Surrogate-model predictions for materials that may not exist:

## Sc4Al3RhO12 (P2/c)
ML-r²SCAN results
density ρ: 4.55 g/cm^3

## GeTaSe₄ (C2/m)
ML-r²SCAN+rVV10 results
shear wave velocity: 1.83 km/s